Estimated by a model fitted to DFT

Crystal, Space group, Case, Method, Remark, Result
aluminium nitride, -, Fe_{Al}-Mg_{Al} complex, ML-predicted DFT-HSE06, -, binding energy (positive if they attract) (Fe_Al(-1) + Mg_Al(-1) → Fe_Al–Mg_Al(-2)) -0.5 eV
monoclinic HfO2, P21/c, N on O's site next to P on O's site, ML-estimated DFT-HSE06, -, binding energy (positive if they attract) (N_O(-1) + P_O(+1) → N_O–P_O(0)) 1.36 eV
cubic diindium trioxide, -, C_{O}-Nᵢ complex, ML-predicted DFT-HSE06, -, binding energy (positive if they attract) (Fermi level at mid-gap) 2.01 eV
gallium monoarsenide, -, Hf_{Ga}-V_{As} complex, surrogate DFT-HSE06, shallow levels aren't counted, transition level above valence band (+2/0) 0.43 eV
zirconium(IV) silicate, I4₁/amd, Ag_{Zr}-N_{O} complex, ML-DFT-HSE06, -, binding energy (positive if they attract) (Ag_Zr(-3) + N_O(-1) → Ag_Zr–N_O(-4)) -1.16 eV
magnesium monoxide, -, "diffusion of the P_{Mg}-V_{Mg} complex, 1+ charge state", surrogate DFT-r2SCAN, -, migration barrier 3.06 eV
WSe2, P63/mmc, "Ta migration by the interstitial mechanism, bulk 2H, charge +3", ML-estimated DFT-r2SCAN, -, migration barrier 1.68 eV
2H-tungsten(IV) sulfide, P6₃/mmc, Al_{W}-Hᵢ complex, ML-estimated DFT-HSE06, -, binding energy (positive if they attract) (Fermi level at the conduction band's bottom) 1.22 eV
A-type lanthanum sesquioxide, -, C_{La}-N_{O} complex, estimated DFT-HSE06, -, binding energy (positive if they attract) (C_La(+1) + N_O(+5) → C_La–N_O(+6)) 2.01 eV
α-quartz silicon(IV) oxide, P3₂21, C_{O}-Fe_{Si} complex, ML-DFT-HSE06, -, binding energy (positive if they attract) (C_O(0) + Fe_Si(-1) → C_O–Fe_Si(-1)) 0.45 eV
zinc monoxide, -, Si_{Zn}-Cᵢ complex, estimated DFT-HSE06, -, binding energy (positive if they attract) (between neutral defects) 0.37 eV
gallium mononitride, -, Gaᵢ-Nᵢ complex, ML-DFT-HSE06, shallow levels aren't counted, transition level above valence band (+3/+2) 0.34 eV
cubic boron monoarsenide, F4̄3m, Fᵢ-Liᵢ complex, ML-predicted DFT-HSE06, -, binding energy (positive if they attract) (F_i(-1) + Li_i(+1) → F_i–Li_i(0)) 0.95 eV
elemental silicon, -, "diffusion of the Fe_{Si}-V_{Si} complex, 2- charge state", ML-DFT-r2SCAN, -, migration barrier 1.53 eV
germanium, -, Al_{Ge}-In_{Ge} complex, ML-predicted DFT-HSE06, -, binding energy (positive if they attract) (between neutral defects) -0.12 eV
gallium sesquioxide, C2/m, "Taᵢ migration, β-phase, 4+ charge state", ML-predicted DFT-r2SCAN, -, migration barrier 1.46 eV